NbP(001)/MgF2(100) by ML-r²SCAN+rVV10 (remark: this method failed a lab check) -> work of separation 1.11 J m-2
Ba4GeS5 [I4] by ML-r²SCAN and r²SCAN+rVV10 -> electronic contribution to the dielectric constant 5.03